Estimates for ideal, clean interfaces

We ran ML-r²SCAN+rVV10 on PdCu3(100) on top of NbPd3(001) and found that its interface separation energy is 3.92 J/m². We ran ML-r²SCAN+rVV10 on P-3m1 SrMg2N2(0001) on R3m InSe(0001) and found that its interface separation energy is 0.44 J/m². We ran ML-r²SCAN+rVV10 on copper dialuminide (101) on top of PdCoO2(01-15) and found that its interface separation energy is 3.46 J/m². We ran ML-r²SCAN+rVV10 on strontium carbonate (100) on top of indium fluoride (0001) and found that its interface separation energy is 0.84 J/m². When dicobalt boride (211) on top of V2B3(111) is calculated with ML-r²SCAN+rVV10, the interface separation energy is 4.48 J/m². When TiAlN2(001) [rock salt (100)] on top of YGa2(0001) is calculated with ML-r²SCAN+rVV10, the interface separation energy is 2.13 J/m². We ran ML-r²SCAN+rVV10 on triiron aluminide (110) on top of palladium monogermanide (111) and found that its interface separation energy is 3.1 J/m². We ran ML-r²SCAN+rVV10 on titanium dioxide (100) [P4_2/mnm] on top of praseodymium oxyiodide (001) and found that its interface separation energy is 0.22 J/m².